amorphous S83Al17 oxynitride with 30% N was studied in ML-DFT-r2SCAN (remark: a learned potential made the glass), where its energy of formation equals -1.73 eV per atom. a-Si21.8La9.8Sc6O52.4N10 was studied in ML-DFT-r2SCAN (remark: a learned potential made the glass), where its energy of formation equals -2.95 eV per atom. amorphous gallium-antimony-sulfur (47 at.% Ga, 12 at.% Sb and 41 at.% S) was studied in ML-r²SCAN+D3 (remark: a learned potential made the glass), where its energy of formation equals -0.51 eV per atom. amorphous S76La24 oxide was studied in ML-DFT-r2SCAN (remark: a learned potential made the glass), where its energy of formation equals -2.47 eV per atom. Within ML-r²SCAN+D3, amorphous silicon-tellurium-selenium (49 at.% Si, 40 at.% Te and 11 at.% Se) (remark: a learned potential made the glass) is found to have an energy of formation of -0.05 eV per atom. amorphous gallium-germanium-arsenic-sulfur (11 at.% Ga, 21 at.% Ge, 8 at.% As and 60 at.% S) was studied in ML-r²SCAN+D3 (remark: a learned potential made the glass), where its energy of formation equals -0.34 eV per atom. Within ML-DFT-r2SCAN, amorphous Ge75Ta25 oxide (remark: a learned potential made the glass) is found to have an energy of formation of -2.34 eV per atom. amorphous Al44Si39Mg17 oxide was studied in ML-DFT-r2SCAN (remark: a learned potential made the glass), where its energy of formation equals -3.00 eV per atom. Within ML-r²SCAN+D3, amorphous As12Si11Se77 (remark: a learned potential made the glass) is found to have an energy of formation of -0.10 eV per atom. amorphous gallium-germanium-silicon-selenium-sulfur (3 at.% Ga, 21 at.% Ge, 6 at.% Si, 18 at.% Se and 52 at.% S) was studied in ML-r²SCAN+D3 (remark: a learned potential made the glass), where its energy of formation equals -0.30 eV per atom. Within ML-DFT-r2SCAN, a-Al25.1Si13.5O54.6N6.7 (remark: a learned potential made the glass) is found to have an energy of formation of -2.80 eV per atom. amorphous germanium-arsenic-tellurium-selenium (5 at.% Ge, 36 at.% As, 48 at.% Te and 11 at.% Se) was studied in ML-r²SCAN+D3 (remark: a learned potential made the glass), where its energy of formation equals 0.09 eV per atom. amorphous germanium-silicon-sulfur (22 at.% Ge, 11 at.% Si and 67 at.% S) was studied in ML-r²SCAN+D3 (remark: a learned potential made the glass), where its energy of formation equals -0.38 eV per atom. Within ML-DFT-r2SCAN, a-Si28.4Sc8.9Al1.6O38.5N22.6 (remark: a learned potential made the glass) is found to have an energy of formation of -2.32 eV per atom. amorphous antimony-tellurium-sulfur (13 at.% Sb, 21 at.% Te and 66 at.% S) was studied in ML-r²SCAN+D3 (remark: a learned potential made the glass), where its energy of formation equals 0.02 eV per atom. amorphous arsenic-sulfur (22 at.% As and 78 at.% S) was studied in ML-r²SCAN+D3 (remark: a learned potential made the glass), where its energy of formation equals 0.01 eV per atom. Within ML-r²SCAN+D3, amorphous gallium-silicon-tellurium (15 at.% Ga, 20 at.% Si and 65 at.% Te) (remark: a learned potential made the glass) is found to have an energy of formation of -0.08 eV per atom. amorphous germanium-antimony-tellurium-selenium (32 at.% Ge, 21 at.% Sb, 5 at.% Te and 42 at.% Se) was studied in ML-r²SCAN+D3 (remark: a learned potential made the glass), where its energy of formation equals -0.08 eV per atom. Within ML-DFT-r2SCAN, amorphous S90La10 oxide (remark: a learned potential made the glass) is found to have an energy of formation of -2.16 eV per atom. Within ML-DFT-r2SCAN, a-Y23.3Si10.5Al2.3Ti1.5O62.4 (remark: a learned potential made the glass) is found to have an energy of formation of -3.47 eV per atom. amorphous gallium-silicon-antimony-sulfur (9 at.% Ga, 9 at.% Si, 7 at.% Sb and 75 at.% S) was studied in ML-r²SCAN+D3 (remark: a learned potential made the glass), where its energy of formation equals -0.30 eV per atom. amorphous gallium-germanium-arsenic-sulfur (13 at.% Ga, 32 at.% Ge, 2 at.% As and 53 at.% S) was studied in ML-r²SCAN+D3 (remark: a learned potential made the glass), where its energy of formation equals -0.32 eV per atom. Within ML-r²SCAN+D3, amorphous gallium-antimony-tellurium-selenium (3 at.% Ga, 10 at.% Sb, 48 at.% Te and 39 at.% Se) (remark: a learned potential made the glass) is found to have an energy of formation of 0.00 eV per atom. amorphous Ge50Si7Se43 was studied in ML-r²SCAN+D3 (remark: a learned potential made the glass), where its energy of formation equals -0.09 eV per atom. Within ML-r²SCAN+D3, amorphous germanium-arsenic-tellurium-selenium (10 at.% Ge, 19 at.% As, 28 at.% Te and 43 at.% Se) (remark: a learned potential made the glass) is found to have an energy of formation of -0.01 eV per atom. a-(Si0.78Ti0.22)O2 was studied in ML-DFT-r2SCAN (remark: a learned potential made the glass), where its energy of formation equals -2.94 eV per atom. amorphous Ge29As16S28Te27 was studied in ML-r²SCAN+D3 (remark: a learned potential made the glass), where its energy of formation equals -0.04 eV per atom. amorphous Si83V17 oxide was studied in ML-DFT-r2SCAN (remark: a learned potential made the glass), where its energy of formation equals -2.85 eV per atom. Within ML-DFT-r2SCAN, amorphous Si0.52Sr0.23Al0.19Ti0.06OxNy (N/(N+O) = 0.23) (remark: a learned potential made the glass) is found to have an energy of formation of -2.63 eV per atom. Within ML-DFT-r2SCAN, a-Al21.8Sr10.1Te8.5O59.7 (remark: a learned potential made the glass) is found to have an energy of formation of -2.78 eV per atom. amorphous Si54Sr46 oxynitride with 16% N was studied in ML-DFT-r2SCAN (remark: a learned potential made the glass), where its energy of formation equals -2.82 eV per atom. amorphous As72La15Al13 oxide was studied in ML-DFT-r2SCAN (remark: a learned potential made the glass), where its energy of formation equals -2.28 eV per atom.